Surrogate-model predictions

## CuAu-type GaInAs2, Ta at the Ga position complexed with W at the In position, atomically ordered alloy
ML-estimated DFT-HSE06 results
Eb for (Ta_Ga–W_In)[3+] formed from Ta_Ga[2+] + W_In[+] (positive if bound): -0.34 eV

## zinc-blende ZnSe (F-43m), Al on Zn's site next to Cd on Zn's site
surrogate DFT-HSE06 results
Eb for neutral defects (positive if bound): 0.1 eV

## silicon (Si), substitutional Bi complexed with substitutional Cl
estimated DFT-HSE06 results
Eb for (Bi_Si–Cl_Si)[2+] formed from Bi_Si[+] + Cl_Si[+] (positive if bound): 0.86 eV

## germanium (Ge), substitutional Te complexed with a Cl interstitial defect
surrogate DFT-HSE06 results
Eb for (Te_Ge–Cl_i)[2+] formed from Te_Ge[2+] + Cl_i[0] (positive if bound): 0.08 eV

## cubic Sc2O3 (Ia-3), Cl on O's site next to Zr on Sc's site
surrogate DFT-HSE06 results
Eb for Fermi level at the conduction band minimum (positive if bound): 0.57 eV

## polar orthorhombic hafnium oxide (Pca2_1), S at the O position complexed with a vanadium interstitial defect
estimated DFT-HSE06 results
Eb for (S_O–vanadium_i)[+] formed from S_O[0] + vanadium_i[+] (positive if bound): 0.49 eV

## α-quartz germanium dioxide, C at the O position complexed with a H interstitial defect
estimated DFT-HSE06 results
Eb for (C_O–H_i)[-] formed from C_O[2-] + H_i[+] (positive if bound): 3.74 eV

## gallium nitride (GaN), Si at the Ga position complexed with a vacant N site
surrogate DFT-HSE06 results
Eb for (Si_Ga–Va_N)[4+] formed from Si_Ga[+] + Va_N[3+] (positive if bound): -1.58 eV